Rough figures, taken from calculations and perturbed at random

[approximate HSE06] monoclinic HfO2 in P21/c, Sr_Hf-V_O pair: energy of the 0/-1 transition below the conduction band bottom = 1.28 eV
[approximate HSE06] β-Si3N4, carbon at a nitrogen site next to hafnium replacing a silicon atom (remark: some electrons of C_N–Hf_Si(-2) may be the host's own): E_C − ε(-1/-2) = 0.61 eV